# Learned estimates of DFT results (not calculations)

According to ML-r2SCAN with HSE06 band edges, Zn vacancy in Zn3Ge2Te5 in R3m (remark: further charges may be stable) has a (0/+1) charge transition level above the VBM of 0.0 eV.
At the ML-r2SCAN with HSE06 band edges level, B_S in NaBS4O14 in P2_1/c (under the most favorable growth conditions for the defect) (remark: further charges may be stable) shows a defect formation enthalpy with the Fermi energy at midgap of 1.9 eV.